Estimated by a model fitted to DFT

| Crystal | Symmetry | System | Method | Remark | Result |
|---|---|---|---|---|---|
| wurtzite AlN | P63mc | La on Al's site next to Sn on Al's site | surrogate HSE06 hybrid DFT | shallow levels aren't counted | (1+/2+) level relative to the valence band maximum 0.14 eV |
| 4H-carborundum | - | Mn_{i} diffusion, charge state 0 | ML-r2SCAN meta-GGA | - | migration barrier 2.47 eV |
| monoclinic zirconium oxide | P21/c | N_{i}–In_{Zr} | ML-estimated HSE06 hybrid DFT | - | binding energy ((In_{Zr}–N_{i})⁰ from In_{Zr}¹⁻ + N_{i}¹⁺, positive = bound) 0.54 eV |
| B4 zinc(II) oxide | - | Li_{Zn}–As_{O} | ML-estimated HSE06 hybrid DFT | shallow levels aren't counted | (1−/0) level relative to the valence band maximum 1.68 eV |
| TiC | Fm-3m | Br migration by the vacancy mechanism, rock-salt, on C's site, paired with a vacancy of C | surrogate r2SCAN meta-GGA | - | migration barrier 4.08 eV |
| alpha-stannous oxide | - | S_{O}–Na_{Sn} | surrogate HSE06 hybrid DFT | - | binding energy ((Na_{Sn}–S_{O})¹⁺ from Na_{Sn}¹⁻ + S_{O}⁰ + 2 h⁺, positive = bound) 0.64 eV |
| zircon-type hafnium orthosilicate | - | Y_{Si}–Fe_{Si} | ML-predicted HSE06 hybrid DFT | shallow levels aren't counted | (1+/2+) level relative to the valence band maximum 0.42 eV |
| monoclinic hafnium dioxide | - | S_{O}–Na_{Hf} | surrogate HSE06 hybrid DFT | shallow levels aren't counted | (3−/1−) level relative to the valence band maximum 2.96 eV |
| alpha-aluminium oxide | - | Cl_{O}–As_{O} | estimated HSE06 hybrid DFT | - | binding energy (Fermi energy at the valence band edge, positive = bound) -1.17 eV |
| cubic Sc2O3 | Ia-3 | F on O's site next to interstitial Co | ML-HSE06 hybrid DFT | - | binding energy (Fermi energy at the conduction band edge, positive = bound) 0.76 eV |
| diamond cubic Si | Fd-3m | Se on Si's site next to interstitial Mn | ML-predicted HSE06 hybrid DFT | - | binding energy (Fermi energy at the valence band edge, positive = bound) -0.53 eV |
| WSe2 | P63/mmc | vanadium migration by the interstitial mechanism, bulk 2H, charge 0 | ML-predicted HSE06 hybrid DFT | - | migration barrier 1.35 eV |
| fluorite-type nickel disilicide | - | diffusion of the O_{Ni}-V_{Ni} complex | surrogate r2SCAN meta-GGA | - | migration barrier 2.87 eV |
| zincblende indium(III) phosphide | - | O_{i}–S_{P} | ML-predicted HSE06 hybrid DFT | - | binding energy ((S_{P}–O_{i})¹⁺ from S_{P}¹⁺ + O_{i}⁰, positive = bound) 0.14 eV |
| anatase titania | I41/amd | C_{i}–Sb_{Ti} | estimated HSE06 hybrid DFT | - | binding energy (neutral defects, positive = bound) 0.38 eV |
| 2H-molybdenum(IV) sulfide | P63/mmc | Nb_{Mo}–In_{Mo} | ML-estimated HSE06 hybrid DFT | - | binding energy ((In_{Mo}–Nb_{Mo})¹⁻ from In_{Mo}¹⁻ + Nb_{Mo}¹⁻ + h⁺, positive = bound) -0.15 eV |
| CuAu-type In0.5Ga0.5As | - | V_{As}–Re_{In}, an ordered alloy | ML-HSE06 hybrid DFT | - | binding energy (neutral defects, positive = bound) 0.34 eV |
| InGaZnO4 | P2/m | P on Zn's site next to Y on Zn's site, an ordered alloy | surrogate HSE06 hybrid DFT | - | binding energy (neutral defects, positive = bound) -0.01 eV |
| cubic zinc(II) sulfide | - | Mg_{Zn}–C_{S} | ML-estimated HSE06 hybrid DFT | - | binding energy ((C_{S}–Mg_{Zn})¹⁻ from C_{S}¹⁻ + Mg_{Zn}⁰, positive = bound) 0.27 eV |
| antiferrodistortive strontium titanium oxide | - | Se_{O}–As_{Sr} | estimated HSE06 hybrid DFT | - | binding energy ((As_{Sr}–Se_{O})⁵⁺ from As_{Sr}³⁺ + Se_{O}²⁺, positive = bound) 0.69 eV |
| ordered Hf0.5Zr0.5O2 | Pc | V_{Zr}–Be_{Zr}, an ordered alloy | ML-HSE06 hybrid DFT | - | binding energy ((Be_{Zr}–V_{Zr})⁰ from Be_{Zr}⁰ + V_{Zr}⁰, positive = bound) 1.73 eV |
| hexagonal boron nitride | - | Na_{B}–C_{N} | ML-estimated HSE06 hybrid DFT | shallow levels aren't counted | (1−/0) level relative to the valence band maximum 1.96 eV |
| alpha-quartz silicon dioxide | P3221 | Cu_{i}–Be_{Si} | estimated HSE06 hybrid DFT | - | binding energy ((Be_{Si}–Cu_{i})¹⁺ from Be_{Si}⁰ + Cu_{i}¹⁺, positive = bound) 3.18 eV |
| rhombohedral lanthanum aluminum oxide | R-3c | F_{i}–Ba_{La} | ML-estimated HSE06 hybrid DFT | shallow levels aren't counted | (1−/0) level relative to the valence band maximum 0.82 eV |
| rocksalt magnesia | - | La_{Mg}–F_{O} | ML-predicted HSE06 hybrid DFT | - | binding energy (neutral defects, positive = bound) 0.65 eV |
| tungstenite (tungsten disulphide) | P63/mmc | F_{S}–Cl_{S} | estimated HSE06 hybrid DFT | - | binding energy (neutral defects, positive = bound) 0.68 eV |
| β-gallia | - | Zr_{Ga}–Mo_{Ga} | ML-HSE06 hybrid DFT | shallow levels aren't counted | (2+/3+) level relative to the valence band maximum 1.7 eV |
| zircon (ZrSiO4) | - | Li_{Si}–I_{O} | ML-HSE06 hybrid DFT | - | binding energy (Fermi energy at the valence band edge, positive = bound) 3.81 eV |
| cuprite (dicopper oxide) | - | Ni_{i}–Cr_{i} | surrogate HSE06 hybrid DFT | - | binding energy ((Cr_{i}–Ni_{i})⁰ from Cr_{i}⁰ + Ni_{i}⁰, positive = bound) 0.34 eV |
| wurtzite GaN | P63mc | Sb on Ga's site next to interstitial F | ML-HSE06 hybrid DFT | - | binding energy (Fermi energy at mid-gap, positive = bound) 1.06 eV |
| zincblende gallium(III) arsenide | F-43m | Y_{Ga}–Cl_{As} | ML-predicted HSE06 hybrid DFT | - | binding energy ((Cl_{As}–Y_{Ga})²⁺ from Cl_{As}²⁺ + Y_{Ga}⁰, positive = bound) 0.45 eV |
| zincblende zinc(II) selenide | - | Pt_{i} diffusion, charge state +1 | surrogate r2SCAN meta-GGA | - | migration barrier 0.46 eV |